ML estimates for real and hypothetical materials (not simulated directly)

Formula, Theory, Remark, Result
"interface of BaSnxTi1−xO3 (x = 0.25) with LaxBi1−xScO3 (x = 0.5), pseudomorphic on Ba0.5Pb0.5Zr0.5Sn0.5O3(001)", an ML model of a dielectric-dependent hybrid + spin-orbit coupling, this method failed a lab check, conduction band offset ΔEc (positive if lower in BaSn0.25Ti0.75O3) 1.16 eV
"interface of LaScO3 with BaSnO3, pseudomorphic on BaTiO3(001)", an ML model of a dielectric-dependent hybrid + spin-orbit coupling, this method failed a lab check, conduction band offset ΔEc (positive if lower in LaScO3) -3.35 eV
"interface of BiScxIn1−xO3 (x = 0.75) with PbSnxTi1−xO3 (x = 0.25), pseudomorphic on Sr0.5Ca0.5TiO3(001)", an ML model of a dielectric-dependent hybrid + spin-orbit coupling, this method failed a lab check, conduction band offset ΔEc (positive if lower in BiSc0.75In0.25O3) -1.00 eV
"interface of SrxPb1−xZrO3 (x = 0.5) with BaZrO3, pseudomorphic on PrScO3(001)", an ML model of a dielectric-dependent hybrid + spin-orbit coupling, this method failed a lab check, conduction band offset ΔEc (positive if lower in Sr0.5Pb0.5ZrO3) -0.23 eV
"interface of SrSnxTi1−xO3 (x = 0.25) with PbTiO3, pseudomorphic on AgTa0.75Nb0.25O3(001)", an ML model of a dielectric-dependent hybrid + spin-orbit coupling, this method failed a lab check, conduction band offset ΔEc (positive if lower in SrSn0.25Ti0.75O3) -0.16 eV
"interface of β-(AlxGa1−x)2O3 (x = 0.375) with β-Al0.25In0.25Ga1.5O3, pseudomorphic on β-Al0.25Ga1.75O3(−201)", an ML model of a dielectric-dependent hybrid + spin-orbit coupling, this method failed a lab check, conduction band offset ΔEc (positive if lower in β-Al0.75Ga1.25O3) -0.50 eV
"interface of LaGaxLu1−xO3 (x = 0.5) with SrHfxTi1−xO3 (x = 0.25), pseudomorphic on YScO3(001)", an ML model of a dielectric-dependent hybrid + spin-orbit coupling, this method failed a lab check, conduction band offset ΔEc (positive if lower in LaGa0.5Lu0.5O3) -3.16 eV
"interface of YInO3 with CaZrxTi1−xO3 (x = 0.5), pseudomorphic on SrZr0.5Hf0.5O3(001)", an ML model of a dielectric-dependent hybrid + spin-orbit coupling, this method failed a lab check, conduction band offset ΔEc (positive if lower in YInO3) -0.47 eV
"interface of β-AlxIn1−xGaO3 (x = 0.5) with β-(AlxGa1−x)2O3 (x = 0.125), pseudomorphic on β-Al1.5In0.5O3(010)", an ML model of a dielectric-dependent hybrid + spin-orbit coupling, this method failed a lab check, conduction band offset ΔEc (positive if lower in β-Al0.5In0.5GaO3) 0.36 eV
"interface of β-AlGaO3 with β-AlInxGa1−xO3 (x = 0.5), pseudomorphic on β-AlIn0.25Ga0.75O3(001)", an ML model of a dielectric-dependent hybrid + spin-orbit coupling, this method failed a lab check, conduction band offset ΔEc (positive if lower in β-AlGaO3) -0.80 eV
"interface of β-(AlxGa1−x)2O3 (x = 0.375) with β-Al1.25In0.25Ga0.5O3, pseudomorphic on β-Al0.5In0.25Ga1.25O3(010)", an ML model of a dielectric-dependent hybrid + spin-orbit coupling, this method failed a lab check, conduction band offset ΔEc (positive if lower in β-Al0.75Ga1.25O3) -0.02 eV
"interface of YxBi1−xScO3 (x = 0.5) with SrSnO3, pseudomorphic on BaZr0.5Sn0.5O3(001)", an ML model of a dielectric-dependent hybrid + spin-orbit coupling, this method failed a lab check, conduction band offset ΔEc (positive if lower in Y0.5Bi0.5ScO3) -1.48 eV
Ca0.5Pb0.5SnO3/LaGaO3 on KNbO3(001), an ML model of a dielectric-dependent hybrid + spin-orbit coupling, this method failed a lab check, conduction band offset ΔEc (positive if lower in Ca0.5Pb0.5SnO3) 1.33 eV
"interface of PbHfxTi1−xO3 (x = 0.5) with NaTaxSb1−xO3 (x = 0.5), pseudomorphic on Ba0.5Sr0.5ZrO3(001)", an ML model of a dielectric-dependent hybrid + spin-orbit coupling, this method failed a lab check, conduction band offset ΔEc (positive if lower in PbHf0.5Ti0.5O3) -0.01 eV
β-In0.25Ga1.75O3/β-Al1.5In0.5O3 on β-Al0.75In0.25GaO3(001), an ML model of a dielectric-dependent hybrid + spin-orbit coupling, this method failed a lab check, conduction band offset ΔEc (positive if lower in β-In0.25Ga1.75O3) 0.96 eV
"interface of KxAg1−xTaO3 (x = 0.5) with PbTiO3, pseudomorphic on GdScO3(001)", an ML model of a dielectric-dependent hybrid + spin-orbit coupling, this method failed a lab check, conduction band offset ΔEc (positive if lower in K0.5Ag0.5TaO3) -0.27 eV
"interface of SrSnxTi1−xO3 (x = 0.75) with KTaO3, pseudomorphic on SrTiO3(001)", an ML model of a dielectric-dependent hybrid + spin-orbit coupling, this method failed a lab check, conduction band offset ΔEc (positive if lower in SrSn0.75Ti0.25O3) -1.45 eV
"interface of BaxPb1−xZrO3 (x = 0.5) with BaxPb1−xHfO3 (x = 0.5), pseudomorphic on Ba0.5Sr0.5Hf0.75Sn0.25O3(001)", an ML model of a dielectric-dependent hybrid + spin-orbit coupling, this method failed a lab check, conduction band offset ΔEc (positive if lower in Ba0.5Pb0.5ZrO3) -0.05 eV
"interface of β-AlxIn1−xGaO3 (x = 0.75) with β-Al0.5In0.25Ga1.25O3, pseudomorphic on β-Al0.25Ga1.75O3(−201)", an ML model of a dielectric-dependent hybrid + spin-orbit coupling, this method failed a lab check, conduction band offset ΔEc (positive if lower in β-Al0.75In0.25GaO3) -0.25 eV
"interface of Ba0.5Ca0.5Zr0.5Hf0.5O3 with KTaO3, pseudomorphic on KTaO3(001)", an ML model of a dielectric-dependent hybrid + spin-orbit coupling, this method failed a lab check, conduction band offset ΔEc (positive if lower in Ba0.5Ca0.5Zr0.5Hf0.5O3) -1.84 eV
"interface of PbHfxTi1−xO3 (x = 0.75) with PbTiO3, pseudomorphic on BaSnO3(001)", an ML model of a dielectric-dependent hybrid + spin-orbit coupling, this method failed a lab check, conduction band offset ΔEc (positive if lower in PbHf0.75Ti0.25O3) -0.75 eV
"interface of LaLuO3 with PbSnO3, pseudomorphic on PbZrO3(001)", an ML model of a dielectric-dependent hybrid + spin-orbit coupling, this method failed a lab check, conduction band offset ΔEc (positive if lower in LaLuO3) -3.49 eV
"interface of β-Al0.75In0.5Ga0.75O3 with β-Al1.25In0.5Ga0.25O3, pseudomorphic on β-AlIn0.25Ga0.75O3(001)", an ML model of a dielectric-dependent hybrid + spin-orbit coupling, this method failed a lab check, conduction band offset ΔEc (positive if lower in β-Al0.75In0.5Ga0.75O3) 0.41 eV
"interface of La0.5Y0.5Al0.5Sc0.5O3 with Ba0.5Ca0.5Sn0.25Ge0.75O3, pseudomorphic on KTa0.5Nb0.5O3(001)", an ML model of a dielectric-dependent hybrid + spin-orbit coupling, this method failed a lab check, conduction band offset ΔEc (positive if lower in La0.5Y0.5Al0.5Sc0.5O3) -4.00 eV